Neural-network predictions:

When a (20-21) slab of hexagonal Ba5Ga5Ge (P-6m2, #187) is calculated with an ML model of the study of adsorption in HSE06 (starting from r2SCAN's structures), the E_ads of CO (HSE06) is -0.94 eV.
When a (10-1) slab of monoclinic Ti3FeBi2O12 (P2_1/m, #11) is calculated with ML-RPBE, the E_ads(H) from RPBE is -2.08 eV.
We ran an ML model of the study of adsorption in HSE06 (starting from r2SCAN's structures) on a (20-1) slab of monoclinic AuScAs2O7 (C2, #5) and found that its E_ads(S) from HSE06 is 0.47 eV.
We ran ML-r²SCAN on a (010) slab of orthorhombic Ba2Au5As3 (Ibam, #72) and found that its oxygen adsorption energy calculated with the r²SCAN functional is 0.68 eV.